Machine-learning estimates, not calculations

With ML-estimated r2SCAN+rVV10, we obtain for tantalum(V) nitride (001) (Cmcm)/zinc gallate (111) (Fd3̄m) a work of separation (WoS) of 2.71 J/m^2.

With ML-estimated r2SCAN+rVV10, we obtain for Fm-3m Tl2PtCl6(111) on I41/amd YPO4(100) a work of separation (WoS) of 0.55 J/m^2.

With ML-estimated r2SCAN+rVV10, we obtain for niobium diantimonide (201̄) (C2/m)/barium peroxide (001) (I4/mmm) (remark: this method failed a lab check: work of separation) a work of separation (WoS) of 0.56 J/m^2.

Calculations on niobium(100) (Im3̄m)/nickel monosilicide (011) (Pnma) with ML-estimated r2SCAN+rVV10 yield a work of separation (WoS) of 4.32 J/m^2.

With ML-estimated r2SCAN+rVV10, we obtain for Pnma TiSi(110) on Pnma Ca2Si(001) (remark: this method failed a lab check: work of separation) a work of separation (WoS) of 1.94 J/m^2.

Calculations on P6/mmm NbB2(11-20) on P213 PdGa(100) with ML-estimated r2SCAN+rVV10 yield a work of separation (WoS) of 2.7 J/m^2.

With ML-estimated r2SCAN+rVV10, we obtain for P6/mmm AlB2(0001) on Pm-3m CoAl(111) a work of separation (WoS) of 4.56 J/m^2.

With ML-estimated r2SCAN+rVV10, we obtain for Nb₄AlC₃(0001) (P6₃/mmc)/molybdenum(110) (Im3̄m) a work of separation (WoS) of 5.01 J/m^2.

With ML-estimated r2SCAN+rVV10, we obtain for Fm-3m PmPo(100) on Pm-3m ScRh3(111) a work of separation (WoS) of 2.46 J/m^2.

Calculations on P-6m2 NbN(10-10) on I41md TaAs(103) with ML-estimated r2SCAN+rVV10 yield a work of separation (WoS) of 1.06 J/m^2.

With ML-estimated r2SCAN+rVV10, we obtain for LiGa(100) (Fd3̄m)/PaIr₃(110) (Pm3̄m) a work of separation (WoS) of 3.75 J/m^2.

Calculations on I4/mmm ZrH2(101) on Pnma ZrGe(010) with ML-estimated r2SCAN+rVV10 yield a work of separation (WoS) of 2.14 J/m^2.

Calculations on silica(101) (I4̄2d)/indium fluoride (0001) (R3̄c) with ML-estimated r2SCAN+rVV10 yield a work of separation (WoS) of 1.89 J/m^2.

With ML-estimated r2SCAN+rVV10, we obtain for P6/mmm NdGa2(10-11) on Fd-3m C(110) (remark: this method failed a lab check: work of separation) a work of separation (WoS) of 3.28 J/m^2.

With ML-estimated r2SCAN+rVV10, we obtain for CoGa₃(001) (P4₂/mnm)/cesium auride (100) (Pm3̄m) (remark: this method failed a lab check: work of separation) a work of separation (WoS) of 1.44 J/m^2.

Calculations on P-3m1 Sc2C(0001) on P-62m TaN(11-20) with ML-estimated r2SCAN+rVV10 yield a work of separation (WoS) of 4.2 J/m^2.

With ML-estimated r2SCAN+rVV10, we obtain for sodium sulfide (111) (Fm3̄m)/aluminum fluoride (0001) (R3̄c) a work of separation (WoS) of 1.02 J/m^2.

Calculations on tantalum dioxide (110) (P4₂/mnm)/lithium selenide (110) (Fm3̄m) with ML-estimated r2SCAN+rVV10 (remark: this method failed a lab check: work of separation) yield a work of separation (WoS) of 0.81 J/m^2.

With ML-estimated r2SCAN+rVV10, we obtain for platinum silicide (011) (Pnma)/strontium selenide (100) (Fm3̄m) (remark: this method failed a lab check: work of separation) a work of separation (WoS) of 0.81 J/m^2.

Calculations on zirconia(110) (Fm3̄m)/Th₂N₂Te(103) (I4/mmm) with ML-estimated r2SCAN+rVV10 yield a work of separation (WoS) of 1.47 J/m^2.

With ML-estimated r2SCAN+rVV10, we obtain for Nb₂B₃(010) (Cmcm)/cesium hydride (100) (Fm3̄m) (remark: this method failed a lab check: work of separation) a work of separation (WoS) of 1.02 J/m^2.

With ML-estimated r2SCAN+rVV10, we obtain for SrHg(100) (Pm3̄m)/calcium stannate (001) (Pnma) (remark: this method failed a lab check: work of separation) a work of separation (WoS) of 2.33 J/m^2.

With ML-estimated r2SCAN+rVV10, we obtain for P21/m HfS3(001) on F-43m ErNiSb(110) a work of separation (WoS) of 1.22 J/m^2.

With ML-estimated r2SCAN+rVV10, we obtain for pentavanadium trisilicide (101) (I4/mcm)/V₃S(101) (I4̄2m) a work of separation (WoS) of 4.73 J/m^2.